Machine-learning estimates, not calculations

Fm3̄m Ac(100) grown on Pnma Ni₂Si(100) / ML-estimated r2SCAN+rVV10 / work per unit area to separate the interface into two free surfaces 3.07 J/m^2
P6₃/mmc AlTi₄N₃(0001) grown on Fm3̄m ThGe(100) / ML-estimated r2SCAN+rVV10 / work per unit area to separate the interface into two free surfaces 3.07 J/m^2
Pnma Ni₂Si(001) grown on Pm3̄m RuAl(100) / ML-estimated r2SCAN+rVV10 / work per unit area to separate the interface into two free surfaces 5.21 J/m^2
R3̄m BaGeF₆(101̄0) grown on Fm3̄m K₂SnCl₆(100) / ML-estimated r2SCAN+rVV10 / work per unit area to separate the interface into two free surfaces 0.47 J/m^2
P6/mmm CoSn(0001) grown on P3̄m1 ZrTe₂(0001) / ML-estimated r2SCAN+rVV10 / work per unit area to separate the interface into two free surfaces 1 J/m^2
P-6m2 NbN(10-11) on Pnma PrScO3(100) / ML-estimated r2SCAN+rVV10 (remark: this method failed a lab check: work of separation) / work per unit area to separate the interface into two free surfaces 2.58 J/m^2
Fm-3m YH2(110) on Fm-3m NbN(100) / ML-estimated r2SCAN+rVV10 / work per unit area to separate the interface into two free surfaces 1.87 J/m^2
Pnma PdSi(101) on Pm-3m FeNi3(111) / ML-estimated r2SCAN+rVV10 / work per unit area to separate the interface into two free surfaces 3.54 J/m^2
Pm3̄m ScRh₃(111) grown on C2/m In₂Si₂O₇(110) / ML-estimated r2SCAN+rVV10 (remark: this method failed a lab check: work of separation) / work per unit area to separate the interface into two free surfaces 2.05 J/m^2
Ta-terminated Ta₂N(101̄1) (ε-Fe2N type)/Tl(0001) interface / ML-estimated r2SCAN+rVV10 (remark: this method has passed no lab check, and failed one on pairs that react) / reversible work per unit area to separate the interface into two free surfaces 2.4 J/m^2
Pnma Ir₂Si(001) grown on P4/mmm MnIr(112) / ML-estimated r2SCAN+rVV10 / work per unit area to separate the interface into two free surfaces 5.3 J/m^2
I4₁/amd Sn(100) grown on R3̄m Ba₃P₂O₈(0001) / ML-estimated r2SCAN+rVV10 (remark: this method failed a lab check: work of separation) / work per unit area to separate the interface into two free surfaces 0.3 J/m^2
Pm3̄m NbIr₃(100) grown on P4₂/mnm IrO₂(110) / ML-estimated r2SCAN+rVV10 / work per unit area to separate the interface into two free surfaces 4.1 J/m^2
P6/mmm CoSn(10-10) on P-3m1 PtS2(0001) / ML-estimated r2SCAN+rVV10 (remark: this method failed a lab check: work of separation) / work per unit area to separate the interface into two free surfaces 1.27 J/m^2
Fd3̄m YPt₂(111) grown on P6/mmm ZrB₂(0001) / ML-estimated r2SCAN+rVV10 / work per unit area to separate the interface into two free surfaces 4.82 J/m^2
P4/nmm SnO(001) on P-1 CaGe2O5(100) / ML-estimated r2SCAN+rVV10 / work per unit area to separate the interface into two free surfaces 0.41 J/m^2
Fm-3m La(111) on I-4 Ni3P(110) / ML-estimated r2SCAN+rVV10 / work per unit area to separate the interface into two free surfaces 2.91 J/m^2
Pm3̄m YPt₃(110) grown on P6₃/mmc Cr₂AlC(101̄0) / ML-estimated r2SCAN+rVV10 / work per unit area to separate the interface into two free surfaces 3.19 J/m^2
R-3m Bi(0001) on P63/mmc Zr3Al3C5(0001) / ML-estimated r2SCAN+rVV10 / work per unit area to separate the interface into two free surfaces 1.12 J/m^2
Pm3̄m Rb₃AuO(100) grown on Cmc2₁ Ca₃Ti₂O₇(100) / ML-estimated r2SCAN+rVV10 / work per unit area to separate the interface into two free surfaces 0.5 J/m^2
Fd3̄m C(110) grown on R3̄m BaNiF₆(101̄0) / ML-estimated r2SCAN+rVV10 / work per unit area to separate the interface into two free surfaces 0.9 J/m^2
Fm-3m ZrC(100) on P3121 Se(10-10) / ML-estimated r2SCAN+rVV10 (remark: this method failed a lab check: work of separation) / work per unit area to separate the interface into two free surfaces 1.14 J/m^2
P-62m CaAgAs(10-10) on I41/amd LuVO4(100) / ML-estimated r2SCAN+rVV10 / work per unit area to separate the interface into two free surfaces 0.85 J/m^2
I4/mmm ZrAl₃(001) grown on Pm3̄m CuAu₃(100) / ML-estimated r2SCAN+rVV10 / work per unit area to separate the interface into two free surfaces 3.81 J/m^2